Estimates, from a fitted model

compound | ML-estimated highest Raman-active frequency [cm⁻¹]
Rh$_3$NdO is 410
MoBa$_3$Br$_2$O$_5$ is 880
Zr$_2$O$_3$ is 610
NaMn$_2$NO$_6$ is 1300
Co$_{0.22}$Fe$_{0.78}$CO$_3$ is 1500
Nb$_2$Gd is 200
CuBi(SbSe3)2 is 230
Co$_3$Te$_{15}$O$_2$ is 400
La$_6$Rb$_6$P$_{17}$ is 440
Mo$_2$K$_2$CuO$_8$ is 960
SbTiRh is 230
ZnSrSiO$_4$ is 970
Cs$_2$Hf$_{0.99}$Re$_{0.01}$Cl$_6$ is 320
CaTeMoO$_5$F$_2$ is 940
SiSnO3 is 910
Al$_5$NiO$_8$ is 820